Rough figures, taken from calculations and perturbed at random

approximate r²SCAN run on GaAs, Va_Ga-mediated Ge_Ga diffusion, q=-2 finished: migration barrier (in all three dimensions) = 1.84 eV
approximate r²SCAN run on AlN (space group P63mc), Ge migration by the interstitial mechanism, wurtzite, charge 0 finished: migration barrier (within the (0 0 1) plane) = 1.06 eV
approximate HSE run on MgO, interstitial indium diffusion, q=+1 finished: migration barrier (in all three dimensions) = 1.13 eV
approximate HSE run on bixbyite Sc₂O₃ (space group Ia3̄), interstitial aluminum diffusion, q=+3 finished: migration barrier (in all three dimensions) = 1.66 eV
approximate HSE run on α-quartz SiO₂ (space group P3₂21), interstitial bromine diffusion, q=+1 finished: migration barrier (along [0 0 1]) = 0.39 eV
approximate r²SCAN run on rutile GeO₂ (space group P4₂/mnm), interstitial argon diffusion, q=0 finished: migration barrier (along [0 0 1]) = 0.19 eV
approximate r²SCAN run on wurtzite BeO (space group P6₃mc), interstitial vanadium diffusion, q=+2, unpaired electrons: 3 finished: migration barrier (within the (0 0 1) plane) = 2.39 eV
approximate r²SCAN run on corundum Al₂O₃ (space group R3̄c), interstitial bromine diffusion, q=+1 finished: migration barrier (in all three dimensions) = 1.88 eV
approximate r²SCAN run on zircon-type ZrSiO₄ (space group I4₁/amd), interstitial beryllium diffusion, q=+2 finished: migration barrier (along [0 0 1]) = 0.1 eV
approximate r²SCAN run on Ge (space group Fd-3m), Zn migration by the interstitial mechanism, diamond-cubic, charge +2 finished: migration barrier (in all three dimensions) = 0.78 eV
approximate r²SCAN run on GaP, interstitial aluminum diffusion, q=+1 finished: migration barrier (in all three dimensions) = 1.94 eV
approximate r²SCAN run on ZnSe, Va_Se-mediated S_Se diffusion, q=0 finished: migration barrier (in all three dimensions) = 2.23 eV
approximate r²SCAN run on rutile SnO₂ (space group P4₂/mnm), interstitial phosphorus diffusion, q=+5 (remark: r2SCAN's barrier changed by +0.60 eV from the smaller supercell to the larger, so it may not be converged in the cell's size) finished: migration barrier (along [0 0 1]) = 1.73 eV
approximate HSE run on CdTe, interstitial antimony diffusion, q=+3 finished: migration barrier (in all three dimensions) = 0.67 eV
approximate r²SCAN run on β-Ga₂O₃ (space group C2/m), interstitial nickel diffusion, q=+1, unpaired electrons: 1 finished: migration barrier (along [0 1 0]) = 0.15 eV
approximate HSE run on GaN (space group P63mc), In migration by the vacancy mechanism, wurtzite, on Ga's site, paired with a vacancy of Ga, charge -3 finished: migration barrier (within the (0 0 1) plane) = 2.53 eV
approximate HSE run on YOF (space group R-3m), C migration by the interstitial mechanism, rhombohedral, charge -2 (remark: At the highest saddle the closed shell isn't the lowest electronic state) finished: migration barrier (within the (0 0 1) plane) = 2.44 eV
approximate HSE run on GaSb, interstitial aluminum diffusion, q=+1 finished: migration barrier (in all three dimensions) = 2.15 eV
approximate HSE run on bulk 2H-WSe₂ (space group P6₃/mmc), interstitial argon diffusion, q=0 (remark: r2SCAN's barrier changed by -0.32 eV from the smaller supercell to the larger, so it may not be converged in the cell's size) finished: migration barrier (within the (0 0 1) plane) = 1.47 eV
approximate HSE run on 4H-SiC (space group P6₃mc), Va_Si-mediated As_Si diffusion, q=-2, unpaired electrons: 1 finished: migration barrier (within the (0 0 1) plane) = 2.28 eV
approximate r²SCAN run on Mo, Va_Mo-mediated W_Mo diffusion finished: migration barrier (in all three dimensions) = 1.41 eV
approximate r²SCAN run on fluorite-type CoSi₂ (space group Fm3̄m), Va_Co-mediated Au_Co diffusion finished: migration barrier (in all three dimensions) = 2.23 eV
approximate HSE run on bulk 2H-WS₂ (space group P6₃/mmc), interstitial magnesium diffusion, q=+2 finished: migration barrier (within the (0 0 1) plane) = 0.75 eV
approximate HSE run on hexagonal La₂O₃ (space group P3̄m1), interstitial nitrogen diffusion, q=+3 finished: migration barrier (within the (0 0 1) plane) = 0.45 eV
approximate r²SCAN run on rock-salt TiC (space group Fm3̄m), vacancy-mediated vanadium diffusion on the titanium sublattice (remark: The search reached its limit of time before it had tried every likely hop, so a lower path is likelier than usual; The C atoms round a vacancy of Ti can bond to each other in many ways, of which a search meets only some) finished: migration barrier (in all three dimensions) = 4.7 eV
approximate r²SCAN run on bulk 2H-MoS₂ (space group P6₃/mmc), interstitial calcium diffusion, q=+2 (remark: r2SCAN's barrier changed by -0.28 eV from the smaller supercell to the larger, so it may not be converged in the cell's size) finished: migration barrier (within the (0 0 1) plane) = 1.1 eV
approximate HSE run on fluorite-type CaF₂ (space group Fm3̄m), interstitial silver diffusion, q=+1 (remark: r2SCAN's barrier changed by -0.33 eV from the smaller supercell to the larger, so it may not be converged in the cell's size) finished: migration barrier (in all three dimensions) = 2.01 eV
approximate r²SCAN run on ordered ferroelectric HfZrO₄ (space group Pc), interstitial hydrogen diffusion, q=+1 finished: migration barrier (within the (0 1 0) plane) = 1.53 eV
approximate HSE run on ZnTe, interstitial chromium diffusion, q=0, unpaired electrons: 4 (remark: The search reached its limit of time before it had tried every likely hop, so a lower path is likelier than usual; In r2SCAN, at the highest saddle, a mostly filled level lies 0.15 eV above the host's conduction edge, so with that method's gap the defect may not hold this charge there; The lowest form's or the saddle's largest moves, in the smaller cell and then in HSE06, add up to over 0.8 Å, so HSE06's value is less sure) finished: migration barrier (in all three dimensions) = 0.75 eV